# Approximate values from a learned model for known or invented materials

[ML-r²SCAN with HSE06 band edges] HfRh3/AlP(001) Schottky contact (remark: this method failed a lab check): hole barrier = 1.6 eV
[ML-r²SCAN with HSE06 band edges] TaCr2/InGaAs2(110) Schottky contact (remark: this method failed a lab check): hole barrier = 0.6 eV
[ML-r²SCAN with HSE06 band edges] PdCu3/c-BN(001) Schottky contact (remark: this method failed a lab check): hole barrier = 2.3 eV
[ML-r²SCAN with HSE06 band edges] Lu5Si3/Si(111) Schottky contact, with segregated As (remark: this method failed a lab check): hole barrier = 0.9 eV
[ML-r²SCAN with HSE06 band edges] LaPb3/diamond(110) Schottky contact (remark: this method failed a lab check): hole barrier = 1.2 eV
[ML-r²SCAN with HSE06 band edges] Hf2Cu/H-terminated diamond(111) Schottky contact (remark: this method failed a lab check): hole barrier = 0.8 eV
[ML-r²SCAN with HSE06 band edges] CaAg on InGaAs2(110) (remark: this method failed a lab check): hole barrier = 0.7 eV
[ML-r²SCAN with HSE06 band edges] AuGa on H-terminated diamond(111) (remark: this method failed a lab check): hole barrier = 0.5 eV